These notes report only estimates from a machine-learned model of what the named methods would give, not calculations or measurements. Some random noise has been added.

The ML-DFT-HSE06 functional places the association energy (neutral defects, isolated defects minus complex) for Be on Ge's site next to Si on Ge's site in alpha-quartz GeO2 (P3121) at about 0.8 eV.
Based on ML-DFT-r2SCAN, the segregation energy (minimum dopant energy over interface sites minus its energy within the semiconductor) for the BaGe6 (relaxed from COD 4341768)/Si(110) interface with the H interstitial (remark: an idealized interface) is estimated at -1.0 eV.
With the ML-DFT-HSE06 functional, the interstitial trapping energy (energy before capture minus energy after, neutral charge states throughout) for the complex formed when an extra Al atom between lattice sites joins a vacant site bordered by four P in substitutional positions in Ge works out to 4.1 eV.
If you need the work of separation for the interface between Nb(110) and lithium niobate-structured LiTaO3(10-10) containing C at a dose of 3.6e14 cm^-2 (remark: this method failed a lab check: a work of adhesion's change between two substrates), ML-r²SCAN+rVV10 gives 1.7 J/m^2.
This section concerns Mn at an interstitial site at the interface of Si(110) with an overlayer of Ta2B (relaxed from COD 1511330) (remark: an idealized interface), whose dopant segregation energy (best interface site relative to the semiconductor interior, negative if the interface is preferred) in ML-DFT-r2SCAN is -2.4 eV.
When the Ir(111)/Ti-terminated 211 MAX-structured Ti2AlN(0001) junction incorporating 0.56 ML of P (remark: this method has passed no lab check, and failed one on pairs that react) is treated with ML-r²SCAN+rVV10, the relaxed separation work is 3.07 J/m^2.
For a system consisting of Mo on Ti's site next to interstitial S in anatase TiO2 (I41/amd), the ML-DFT-HSE06 binding energy of the complex (positive if bound) for neutral pair from neutral constituents is about 0.9 eV.
Estimated binding energy Eb (neutral pair from neutral constituents, positive if bound) for a nearest-neighbor Pd_Hf–Hf_i pair in hafnon (HfSiO4) (ML-DFT-HSE06): about 11.0 eV.
ML-r²SCAN+rVV10 relaxed work of separation (cost per unit area of detaching the film, with the impurity on the more favourable face) for the Cd(0001)/MnP-structured NiGe(111) stack with 0.91 ML of S between the layers (remark: this method has passed no lab check, and failed one on pairs that react): 1.1 J/m^2.
For the AgZn (relaxed from COD 9008800)/Si(111) heterointerface hosting one C atom in an interstitial position (remark: an idealized interface), ML-DFT-r2SCAN gives the dopant segregation energy as about -1.9 eV.
Using ML-r²SCAN+rVV10, we find that the work of separation for rock salt-structured TiN(001) covered first with C at 5.1 atoms per nm² and then with Mg(0001) (remark: this method has passed no lab check, and failed one on pairs that react) is 1.1 J/m^2.
At the ML-DFT-HSE06 level, the cumulative binding energy for the ZnBi3V cluster in α-Ge (remark: all defects neutral) is 5.7 eV.
The ML-DFT-HSE06 functional places the complex binding energy (neutral defects, positive = bound) for the complex formed by a sulfur substitutional on nitrogen and fluorine in an interstitial position (S_N–F_i) in wurtzite gallium nitride at 2.9 eV.
